Estimated by a model fitted to DFT

Mo2GaC(0001) [P63/mmc]/IrGe4(10-10) [P3121] / surrogate r²SCAN+rVV10 / work of separation: 3.91 J/m²
Mo(110)/NbSi2(11−21) (C40 type) stack / surrogate r²SCAN+rVV10 (remark: this method has passed no lab check, and failed one on pairs that react) / work of separation: 4.44 J/m²
I-42d MgGeP2(101) on Fm-3m SrF2(110) / surrogate r²SCAN+rVV10 / work of separation: 0.78 J/m²
CuZn(110)/Y-terminated YB2(0001) (aluminium diboride type) stack / surrogate r²SCAN+rVV10 (remark: this method has passed no lab check, and failed one on pairs that react) / work of separation: 2.61 J/m²
R-3m LiRhO2(0001) on C2/m Sc2Si2O7(110) / surrogate r²SCAN+rVV10 / work of separation: 0.85 J/m²
La2BiO2(101) [I4/mmm]/ZrN(100) [Fm-3m] / surrogate r²SCAN+rVV10 / work of separation: 1.28 J/m²
Bi2Ir2O7(111) [Fd-3m]/FePt(101) [P4/mmm] / surrogate r²SCAN+rVV10 / work of separation: 2.07 J/m²
CuBS2(101) [I-42d]/HfO2(010) [Pbca] / surrogate r²SCAN+rVV10 / work of separation: 1.44 J/m²
NiB(111) [Cmcm]/LaOF(100) [P4/nmm] / surrogate r²SCAN+rVV10 (remark: this method failed a lab check: work of separation) / work of separation: 1.21 J/m²
HfSiO4(110) [I41/amd]/NiF2(100) [P42/mnm] / surrogate r²SCAN+rVV10 / work of separation: 2.22 J/m²
VS4(11-1) [C2/c]/BaTiO3(210) [P4mm] / surrogate r²SCAN+rVV10 / work of separation: 0.5 J/m²
Mo2N(101) [I41/amd]/Ag(111) [Fm-3m] / surrogate r²SCAN+rVV10 / work of separation: 2.86 J/m²
TiTc(110) [Pm-3m]/Mo3Ga(110) [Pm-3n] / surrogate r²SCAN+rVV10 / work of separation: 4.89 J/m²
P-3m1 Ta2C(0001) on P6/mmm VB2(10-11) / surrogate r²SCAN+rVV10 / work of separation: 5.19 J/m²
W(110)/TiSi2(001) (C49 structure) stack / surrogate r²SCAN+rVV10 (remark: this method has passed no lab check, and failed one on pairs that react) / work of separation: 4.26 J/m²
BeTe(110) [F-43m]/Cu2S(101) [P43212] / surrogate r²SCAN+rVV10 / work of separation: 0.54 J/m²
P21/c Pd7Se2(10-1) on Pm-3m PdCu3(100) / surrogate r²SCAN+rVV10 / work of separation: 3.2 J/m²
Pnma TiB(001) on P2/c GdTaO4(11-1) / surrogate r²SCAN+rVV10 (remark: this method failed a lab check: work of separation) / work of separation: 2.02 J/m²
AgAlS2(101) [I-42d]/Ge3N4(10-10) [P31c] / surrogate r²SCAN+rVV10 / work of separation: 1.68 J/m²
Pt2Te3(0001) [R-3m]/BaMg2Sb2(0001) [P-3m1] / surrogate r²SCAN+rVV10 (remark: this method failed a lab check: work of separation) / work of separation: 0.45 J/m²
LiTl(110) [Pm-3m]/SrZrO3(010) [Pnma] / surrogate r²SCAN+rVV10 (remark: this method failed a lab check: work of separation) / work of separation: 1.04 J/m²
TiSb2(112) [I4/mcm]/PrH2(110) [Fm-3m] / surrogate r²SCAN+rVV10 / work of separation: 1.7 J/m²
LuIr2(111) [Fd-3m]/Ag3Sn(100) [Pmmn] / surrogate r²SCAN+rVV10 / work of separation: 2.81 J/m²
ScPdSb(110) [F-43m]/InGaP2(100) [P-4m2] [zincblende (110)] / surrogate r²SCAN+rVV10 / work of separation: 1.37 J/m²
Fm-3m LaSb(100) on P4/nmm PbClF(001) / surrogate r²SCAN+rVV10 (remark: this method failed a lab check: work of separation) / work of separation: 0.3 J/m²
Immm LiC(101) on P-3m1 Pr2O2S(01-11) / surrogate r²SCAN+rVV10 / work of separation: 0.95 J/m²
ThN(111) [Fm-3m]/CrB(111) [Cmcm] / surrogate r²SCAN+rVV10 / work of separation: 3.94 J/m²
Cmcm CaAg(010) on Pm-3m FeCo(110) / surrogate r²SCAN+rVV10 / work of separation: 2.26 J/m²
W(110) [Im-3m]/TaTe2(20-1) [C2/m] / surrogate r²SCAN+rVV10 / work of separation: 1.61 J/m²
Fm-3m DyH2(111) on Fm-3m PtIn2(110) / surrogate r²SCAN+rVV10 / work of separation: 1.7 J/m²
TaGe2(10-11) [P6222]/TiO(20-1) [C2/m] / surrogate r²SCAN+rVV10 / work of separation: 2.25 J/m²
P63/mmc Mg(0001) on F-43m InP(111)A / surrogate r²SCAN+rVV10 (remark: this method failed a lab check: work of separation) / work of separation: 1.08 J/m²